# Values estimated by a neural network for materials that may not exist

Compound; Space group; Method; Predicted excess of the optical onset over the energy gap [eV]
CrSiS3; Pnma; ML-r2SCAN shifted to the HSE06 gap; 0.25